ML-r²SCAN+rVV10 predicts that Rb3CuTe2 (R-3c) has an average sound velocity of 1.35 km/s. ML-r²SCAN+U predicts that ordered Hf0.9375Ti0.0625O2 (P1) has an average sound velocity of 3.53 km/s. ML-DFT-r2SCAN gives Ti4GeSiC2 (P-6m2) an average sound velocity of 5.51 km/s. ML-DFT-r2SCAN gives Sr2Zr2ZnIn3Cu2 (R3m) an average sound velocity of 2.54 km/s.